Surrogate-model predictions

surrogate r2SCAN+rVV10 predicts that cubic ScB$_{12}$ (110) grown on C-type Lu$_2$O$_3$ (110) (remark: this method failed a lab check: work of separation) has a work of separation of 2.84 J/m².
surrogate r2SCAN+rVV10 predicts that fluorite-type PtIn$_2$ (111) grown on cubic Nb$_3$Sn (111) has a work of separation of 2.78 J/m².
surrogate r2SCAN+rVV10 predicts that rhombohedral As (0001) grown on orthorhombic InGaN$_2$ (010) [wurtzite (10-10)] (remark: this method failed a lab check: work of separation) has a work of separation of 1.06 J/m².
surrogate r2SCAN+rVV10 gives tetragonal Ba$_2$Nb$_5$O$_9$ (001) grown on hexagonal YGa$_2$ (10$\bar{1}$1) a work of separation of 1.48 J/m².
surrogate r2SCAN+rVV10 predicts that trigonal CaSb$_2$O$_6$ (10$\bar{1}$2) grown on rhombohedral Ca$_2$PI (0001) has a work of separation of 0.28 J/m².
surrogate r2SCAN+rVV10 predicts that R-3m Ti5Al2C3(0001) on Fd-3m C(111) (remark: this method failed a lab check: work of separation) has a work of separation of 7.01 J/m².
surrogate r2SCAN+rVV10 gives monoclinic Pt$_3$Si (11$\bar{1}$) grown on fluorite-type HgF$_2$ (110) (remark: this method failed a lab check: work of separation) a work of separation of 2.07 J/m².
surrogate r2SCAN+rVV10 predicts that cubic SrMnO$_3$ (100) grown on spinel MgSc$_2$S$_4$ (100) has a work of separation of 1.79 J/m².